Estimates, from a fitted model

Columns: ML-estimated highest phonon frequency ω_max [meV]; ML-estimated Vickers hardness [gigapascals]; ML-estimated heat conductivity [W m⁻¹ K⁻¹]; ML-estimated enthalpy of formation [eV per atom]
BaLiAlP2: 54 5.01 2.5 -1.06
KNiC2: 240 3.66 7.0 0.15
Zn2Sm3Ta3O14: 100 8.9 1.5 -3.19
NdB12 (Fm-3m): 140 33.6 73 -0.30
orthorhombic Eu2Os2O7 (Imma, #74): 85 11.8 4.3 -2.24
Ir0.67Se1.98S0.02: 36 4.71 3.6 -0.39
Sr2Fe0.48Ni0.52TeO6 (C2/m): 94 7.2 2.7 -2.29
La3Ta2N5O2: 100 10.6 2.8 -2.14
Mg1.9Fe0.1SiO4: 120 9.3 5.4 -3.14
H9MnRb2: 240 1.41 1.7 -0.11
Y6Cr3In6Ge2S31: 52 3.51 1.1 -1.20
Rb3Sb2Cl9: 38 0.65 0.50 -1.54
KAg(CSb)2: 160 2.48 2.6 0.38
HfGeS4: 53 3.42 2.1 -1.09
CsNbAgOF5: 110 2.46 0.43 -2.71
Sm2B4O9: 170 10.6 4.4 -3.21
Lu3Cu4Ge4: 31 5.6 26 -0.60
Hf0.77Zr0.23SiO4: 130 17.9 9 -3.55
TlTi2S2: 48 2.51 4.2 -1.20
Hf0.46Mo0.54C1.03: 89 18.6 23 -0.61
Cs2NaInBr6: 26 0.82 0.57 -1.70
ScH1.88F0.04: 160 4.97 40 -0.74
BaNa4Gd2NiO7: 76 5.00 1.5 -2.50
Co0.5Fe0.5GeO3: 100 6.9 4.1 -1.74
monoclinic Mo0.9W0.1SO6 (C2/c, #15): 170 3.17 3.3 -1.65
Ce15SmSiO26: 80 8.1 2.3 -3.76
Cs2LiEuF6: 57 2.55 1.6 -3.51
SrErGaGeH4: 150 3.60 2.3 -0.52
COBrF2: 210 1.18 1.3 -1.09
monoclinic SrV2Ga2O8F2 (C2/m, #12): 120 6.5 2.2 -2.68
Pt0.361Ge0.589O: 95 7.8 9 -1.38
BaTb2Sc2O7: 86 8.9 2.1 -3.80